Estimates, from a fitted model

Columns: ML-estimated atomic volume Ω [Å³]; ML-estimated Debye temperature [kelvin]; ML-estimated formation enthalpy [eV per atom]; ML-estimated room-temperature thermal conductivity [W/m·K]
Sr2Cr1.7Re0.3O6: 11.73 507 -2.71 3.26
KDySe2: 28.7 236 -1.99 2.72
Al4Na14S13: 22.1 312 -1.44 1.74
AgMnScSn2Sr: 24.0 238 -0.51 1.41
Bi2Ca2OSr2: 28.5 230 -1.68 1.06
monoclinic Cl2F7K3N2O6 (C2/m): 15.42 211 -1.06 0.81
Al3Ge6Ru7Yb4Zr3: 17.22 294 -0.74 6.3
Ba3Al2SiNi3: 24.4 213 -0.41 5.8
trigonal As3BaNi10 (P-3m1): 13.68 306 -0.36 11.7
NaCaH6C3OF5: 10.30 332 -1.58 1.43
monoclinic Au2BrTe3 (C2/c): 28.5 141 -0.12 0.72
Ge6N2O27PdTm6: 12.88 384 -2.45 2.45
Ba6NaO18Si4Ti: 14.96 406 -3.26 1.75
Cl2K2MgO4S: 19.74 285 -2.18 1.39
Ni5P2: 11.06 389 -0.53 14.8
BaGd2Ge3O10: 14.40 353 -2.79 1.78
B4Li12Mg3: 16.36 451 -0.11 22.9
BaCuHoS3: 22.9 272 -1.95 1.33
V5H9Cl5Cu2N2O: 12.23 336 -0.85 1.98
Cd0.69OZn0.31: 12.97 333 -1.45 6.4
BaV2TeS9: 23.7 221 -0.86 0.87
Zr2Sn0.05C0.95S: 15.45 555 -1.54 28.7
LaIn2.7Ga0.3: 26.2 205 -0.54 25.1
As2O14PbV2: 14.53 309 -1.57 2.27